# Surrogate-model predictions for possibly hypothetical materials

compound	method	remark	energy per unit area required to separate the layers [J/m^2]
double-layer TlNH3F3	ML-r²SCAN+rVV10	this method failed a lab check	0.520
double-layer SbS2	ML-r²SCAN+rVV10	this method failed a lab check	0.318
double-layer Pd2SbSe2	ML-r²SCAN+rVV10	this method failed a lab check	0.573
double-layer SnAs2Te4	ML-r²SCAN+rVV10	this method failed a lab check	0.342